## Ca2YSbO6 (R3)
ML-DFT (r2SCAN) results
hole eff. mass: 5.7 m_0